Calculated results with some random noise added

Calculations on Al on Hf's site next to W on Hf's site in HfZrO4 (Pc) (an ordered alloy) with approximate HSE yield a transition level below conduction band (0/-1) of 1.97 eV.
With approximate HSE, we obtain for a vacancy of Ti next to interstitial H in tetragonal SrTiO3 (I4/mcm) (remark: sensitive to the host's soft mode; the perfect host can distort, which the reference lacks; the host may rearrange around v_Ti–H_i(+1)) a transition level below conduction band (+1/-3) of 2.38 eV.
With approximate HSE, we obtain for B on Si's site next to Si on Hf's site in HfSiO4 (I41/amd) (remark: the host may rearrange around B_Si–Si_Hf(+2)) a transition level below conduction band (+2/0) of 6.95 eV.
With approximate HSE, we obtain for a N vacancy adjacent to H at an interstitial site in 2H-AlN (remark: at or just beyond a band edge in HSE06) a transition level below conduction band (-2/-3) of 0.35 eV.
Calculations on an In atom occupying a Ga lattice site adjacent to a Ga vacancy in ZB GaAs with approximate HSE (remark: In_Ga–v_Ga can rearrange into a lower defect) yield a transition level below conduction band (0/-1) of 0.96 eV.
Calculations on an Al atom occupying a La lattice site adjacent to a Ge atom occupying a La lattice site in hexagonal La$_{2}$O$_{3}$ (P-3m1) with approximate HSE yield a transition level below conduction band (+1/-1) of 2.39 eV.
Calculations on Ca on La's site next to Sr on La's site in rhombohedral LaAlO3 (R-3c) with approximate HSE yield a transition level below conduction band (-1/-2) of 4.93 eV.
Calculations on a Mg atom occupying a Ga lattice site adjacent to F at an interstitial site in wurtzite GaN (P6$_{3}$mc) with approximate HSE (remark: Mg_Ga–F_i can rearrange into a lower defect) yield a transition level below conduction band (-1/-2) of 1.7 eV.